crystal, space group, method, result
BaLaOF3, P4/nmm, "ML-r2SCAN, quasi-harmonic to first order", direction-averaged linear expansion coefficient αL(300 K) computed with the r2SCAN functional 15.9 ppm/°C
V5ZnSn2, I4/mcm, ML-DFT-r2SCAN, mean linear CTE at 300 K 11.6 ppm/°C
Pb3SiO8, Immm, "ML-r2SCAN, quasi-harmonic to first order", direction-averaged linear expansion coefficient αL(300 K) computed with the r2SCAN functional 7.4 ppm/°C
Zr6Ni7Al16, Fm-3m, "ML-r2SCAN, quasi-harmonic to first order", direction-averaged linear expansion coefficient αL(300 K) computed with the r2SCAN functional 9.0 ppm/°C
Ni₄GaAl₂, "R3, No. 146", "ML-r2SCAN, quasi-harmonic to first order", direction-averaged linear expansion coefficient αL(300 K) computed with the r2SCAN functional 11.6 ppm/°C
CuAlSSe, "Pc, No. 7", "ML-r2SCAN+rVV10, quasi-harmonic to first order", direction-averaged linear expansion coefficient αL(300 K) computed with the r2SCAN functional 8.3 ppm/°C
Cr₁₀Co₃Sn₃B₃P₁₇, "Cm, No. 8", ML-DFT-r2SCAN, mean linear CTE at 300 K 8.6 ppm/°C
VB2, P6222, ML-DFT-r2SCAN, mean linear CTE at 300 K 5.9 ppm/°C
RuNbO₄, "I4₁md, No. 109", "ML-r2SCAN, quasi-harmonic to first order", direction-averaged linear expansion coefficient αL(300 K) computed with the r2SCAN functional 3.4 ppm/°C
W2Si2Al3, I4/mmm, "ML-r2SCAN, quasi-harmonic to first order", direction-averaged linear expansion coefficient αL(300 K) computed with the r2SCAN functional 7.7 ppm/°C
NiPt₂Si₆, "Imma, No. 74", ML-DFT-r2SCAN, mean linear CTE at 300 K 8.4 ppm/°C
Gd₃ScO₆, "Pmc2₁, No. 26", "ML-r2SCAN, quasi-harmonic to first order", direction-averaged linear expansion coefficient αL(300 K) computed with the r2SCAN functional 8.8 ppm/°C
Ir7Al, Fm-3m, "ML-r2SCAN, quasi-harmonic to first order", direction-averaged linear expansion coefficient αL(300 K) computed with the r2SCAN functional 6.9 ppm/°C
Mg₂Al₆O₁₁, "P1̄, No. 2", "ML-r2SCAN, quasi-harmonic to first order", direction-averaged linear expansion coefficient αL(300 K) computed with the r2SCAN functional 6.1 ppm/°C
Ce2EuSb2S2F6, I4/mmm, "ML-r2SCAN, quasi-harmonic to first order", direction-averaged linear expansion coefficient αL(300 K) computed with the r2SCAN functional 18.7 ppm/°C
Ag6Re2O8TeSe, P21, ML-DFT-r2SCAN, mean linear CTE at 300 K 14.3 ppm/°C
Ga₂PTe, "P3̄m1, No. 164", "ML-r2SCAN, quasi-harmonic to first order", direction-averaged linear expansion coefficient αL(300 K) computed with the r2SCAN functional 9.1 ppm/°C
K4SSe, P4/mmm, "ML-r2SCAN+rVV10, quasi-harmonic to first order", direction-averaged linear expansion coefficient αL(300 K) computed with the r2SCAN functional 24.8 ppm/°C
As7PRu12, P4/mmm, "ML-r2SCAN, quasi-harmonic to first order", direction-averaged linear expansion coefficient αL(300 K) computed with the r2SCAN functional 8.2 ppm/°C
HfGe₂, "Cmcm, No. 63", "ML-r2SCAN, quasi-harmonic to first order", direction-averaged linear expansion coefficient αL(300 K) computed with the r2SCAN functional 10.4 ppm/°C
PdO₂, "P4₂/mnm, No. 136", ML-DFT-r2SCAN, mean linear CTE at 300 K 4.9 ppm/°C
Mg₂Ge, "Fm3̄m, No. 225", ML-DFT-r2SCAN, mean linear CTE at 300 K 14.8 ppm/°C
YCo₉Si₄, "P1̄, No. 2", ML-DFT-r2SCAN, mean linear CTE at 300 K 9.8 ppm/°C
Al₈SbAs₇, "F4̄3m, No. 216", "ML-r2SCAN+rVV10, quasi-harmonic to first order", direction-averaged linear expansion coefficient αL(300 K) computed with the r2SCAN functional 4.4 ppm/°C